Surrogate-model predictions

Within estimated HSE06, interstitial Cl directly beside the C_i defect in wurtzite GaN in P63mc is found to have a neutral complex dissociation energy of 1.57 eV.
Substitutional F on the O site immediately neighbouring substitutional S on the O site in hexagonal La2O3 in P-3m1 was studied in surrogate HSE06 (remark: shallow levels aren't counted), where its +7/+5 level, VBM-referenced equals 1.02 eV.
Within surrogate HSE06, P(Zn) diffusing via V(Zn) with charge +1 in ZnO in P63mc (wurtzite) is found to have a migration barrier of 3.01 eV.
A nearest-neighbor pair of a Mn interstitial and substitutional Sn on the Si sublattice in diamond cubic Si in Fd-3m was studied in ML-HSE06, where its binding energy of the +1 complex equals 0.17 eV.
S on C's site next to S on C's site in 4H-SiC was studied in surrogate HSE06, where its binding energy (positive if they attract) (S_C(0) + S_C(+1) → S_C–S_C(+1)) equals 0.33 eV.
As on the Zr sublattice and Ta at a site normally held by Zr on neighbouring sites in monoclinic ZrO2 in P21/c was studied in estimated HSE06, where its binding energy (positive if they attract) (As_Zr(-3) + Ta_Zr(0) → As_Zr–Ta_Zr(-3)) equals 0.24 eV.
Within estimated HSE06, interstitial Cl adjacent to a single Sb atom replacing Al in α-Al2O3 is found to have a complex binding energy for total charge -1 of 0.97 eV.
Within ML-estimated HSE06, the V_O-Li_i pair in bixbyite In2O3 is found to have a complex binding energy with E_F at the host's own trapped hole's level of -0.63 eV.
The Ti_Ga-Ga_i complex in β-Ga2O3 was studied in ML-predicted HSE06, where its binding energy (positive if they attract) (Ti_Ga(+1) + Ga_i(+3) → Ti_Ga–Ga_i(+4)) equals -0.92 eV.
Br_int in charge state +3 in HfO2 (polar orthorhombic) was studied in ML-predicted r2SCAN, where its long-range migration barrier equals 1.62 eV.
Diffusing Se interstitials carrying total charge +6 in Hf0.5Zr0.5O2 in hafnia's polar orthorhombic form, with Hf and Zr in alternate (001) planes was studied in ML-estimated HSE06, where its migration barrier equals 2.64 eV.
Within surrogate HSE06, In on Ga's site next to N on Sb's site in zinc-blende GaSb is found to have a fixed-charge binding energy for In_Ga(0) + N_Sb(0) → In_Ga–N_Sb(0) of 0.32 eV.
The 1NN complex of Si at a site normally held by B with the C-on-N substitution in BN in F-43m was studied in ML-estimated HSE06, where its fixed-charge binding energy (q = 0) equals 1.02 eV.
The P_N-P_Si complex in β-Si3N4 was studied in estimated HSE06, where its binding energy (positive if they attract) (between neutral defects) equals 1.48 eV.
Within ML-predicted r2SCAN, C on As moving with a neighbouring V_As in charge state +2 in GaAs (zinc-blende) is found to have a migration barrier of 2.32 eV.
Within estimated HSE06, interstitial Ge as a nearest neighbour of O substituting for Ge in zinc-blende SiGe (an ordered alloy) is found to have a binding energy of the complex formed via O_Ge(0) + Ge_i(0) → O_Ge–Ge_i(0) of 2.82 eV.
Within ML-estimated hybrid DFT (HSE06), sodium in an interstitial position paired with vanadium in an interstitial position in rhombohedral perovskite lanthanum aluminum oxide (remark: shallow levels aren't counted) is found to have a transition level above valence band (+5/+4) of 0.86 eV.
A V_O vacancy next to a Na atom at an interstitial site in quartz (SiO2) in P3221 was studied in ML-HSE06 (remark: shallow levels aren't counted), where its transition level below conduction band (+3/+1) equals 6.13 eV.
Within estimated HSE06, La on Ga's site next to Sr on In's site in crystalline InGaZnO4, with Ga and Zn ordered in rows is found to have a binding energy evaluated at the valence band's top of 0.07 eV.
Sb_int [+1] in Ge in Fd-3m (diamond-cubic) was studied in surrogate HSE06, where its migration enthalpy equals 0.9 eV.
One Si atom in place of a host Ti atom in the first coordination shell of one Cl atom in place of a host O atom in anatase (TiO2) was studied in surrogate HSE06 (remark: shallow levels aren't counted), where its +3/+1 transition level relative to the CBM (downward) equals 2.39 eV.
Within ML-estimated HSE06, Mo on Ge's site next to Se on O's site in quartz-type GeO2 (remark: shallow levels aren't counted) is found to have a +4/+2 thermodynamic level (from VBM) of 0.19 eV.
Interstitial vanadium diffusion in bixbyite yttria (neutral charge state) was studied in surrogate DFT (r2SCAN), where its migration barrier equals 1.69 eV.
A complex of the Ge-on-Sn substitution and substitutional Ge on the Sn site at nearest-neighbour separation in litharge-type SnO was studied in ML-estimated HSE06, where its defect-pair binding energy for Ge_Sn(0) + Ge_Sn(0) → Ge_Sn–Ge_Sn(0) equals -0.03 eV.
Within ML-estimated HSE06, As substituting for N paired with substitutional As on the N sublattice in wurtzite AlN (remark: shallow levels aren't counted) is found to have a +2/+1 charge-state transition energy above the VBM of 1.8 eV.